# A fitted model's guesses for known or invented materials (not simulated directly)

At the ML model of a calculation of effective masses (r2SCAN on HSE06's structure, without spin-orbit coupling) level, RbLi(NO3)2 [P-421m] shows a mean hole mass of 18 mₑ.
At the ML-r2SCAN+rVV10 level, trigonal Bi<sub>3</sub>InTlK<sub>3</sub>Te<sub>8</sub> [P31m, trigonal] shows a hole mass of 0.7 m_e.
At the ML-r²SCAN level, monoclinic Na<sub>6</sub>V<sub>4</sub>O<sub>15</sub> [C2/c, monoclinic] shows a hole mass of 17 m_e.
At the ML-r2SCAN+U level, rhombohedral C<sub>6</sub>H<sub>12</sub>PON<sub>3</sub> [R3m, rhombohedral] shows a hole mass of 5 m_e.
According to ML-r²SCAN, monoclinic NpCoTlS<sub>3</sub> [P2<sub>1</sub>/m, monoclinic] has a hole mass of 4 m_e.
At the ML-r2SCAN+U level, monoclinic Ti<sub>2</sub>TeO<sub>6</sub> [C2/m, monoclinic] shows a hole mass of 1.2 m_e.
At the ML-r2SCAN+rVV10 level, monoclinic Si<sub>2</sub>Pd<sub>3</sub>PtS<sub>8</sub> [P2<sub>1</sub>, monoclinic] shows a hole mass of 1.9 m_e.
According to ML-r²SCAN, monoclinic RbH<sub>2</sub>PO<sub>3</sub>Se [Cm, monoclinic] has a hole mass of 5 m_e.
At the ML-r²SCAN level, Cr2Ag2SnGeS8 [R-3] shows a hole mass of 1.8 m_e.
According to ML-r²SCAN, orthorhombic La<sub>2</sub>SiO<sub>4</sub>Se [Pbcm, orthorhombic] has a hole mass of 1.1 m_e.
At the ML-r2SCAN+U+rVV10 level, triclinic InRbI<sub>3</sub> [P1, triclinic] shows a hole mass of 2.0 m_e.
According to ML-r2SCAN+U, monoclinic PtIn<sub>2</sub>TlF<sub>8</sub> [C2/m, monoclinic] has a hole mass of 6 m_e.
At the ML-r²SCAN level, orthorhombic Li<sub>5</sub>PSe<sub>4</sub>F<sub>2</sub> [Amm2, orthorhombic] shows a hole mass of 1.0 m_e.
According to ML-r2SCAN+rVV10, monoclinic Ag(C<sub>8</sub>H<sub>6</sub>ON<sub>4</sub>S)(PF<sub>6</sub>) [Cm, monoclinic] has a hole mass of 2.8 m_e.
According to ML-HSE06 with spin-orbit coupling where it matters, averaged at 300 K, over all directions, Y(C2N3)(CN2) [Pnma] has a mean hole mass in HSE06 of 1.7 mₑ.
At the ML-r²SCAN level, triclinic PtCu<sub>2</sub>Ti<sub>2</sub>La<sub>2</sub>Sr<sub>4</sub>O<sub>15</sub> [P-1, triclinic] shows a hole mass of 3 m_e.
At the ML-r2SCAN+rVV10 level, monoclinic ZnNp<sub>2</sub>Rb<sub>2</sub>Se<sub>6</sub> [C2/m, monoclinic] shows a hole mass of 6 m_e.
At the ML-r²SCAN level, Be8ZnHg3Se8S4 [P212121] shows a hole mass of 0.9 m_e.
At the ML-r²SCAN level, rhombohedral BiBeMg<sub>3</sub>La<sub>2</sub>O<sub>9</sub> [R3, rhombohedral] shows a hole mass of 7 m_e.
According to ML-r²SCAN, monoclinic TiHf<sub>2</sub>Sr<sub>12</sub>N<sub>12</sub> [Pc, monoclinic] has a hole mass of 5 m_e.
At the ML-r2SCAN+rVV10 level, monoclinic HgNa<sub>2</sub>GeSSe<sub>3</sub> [Cm, monoclinic] shows a hole mass of 1.0 m_e.
At the ML-r2SCAN+U level, Pb2HfO4 [R-3m] shows a hole mass of 1.4 m_e.
At the ML-r2SCAN+rVV10 level, monoclinic BiCsP<sub>2</sub>S<sub>7</sub> [C2, monoclinic] shows a hole mass of 2.7 m_e.
At the ML-HSE06 with spin-orbit coupling where it matters, averaged at 300 K level, Be2Am2GeO7 [P-1] shows a mean hole mass in HSE06 of 13 mₑ.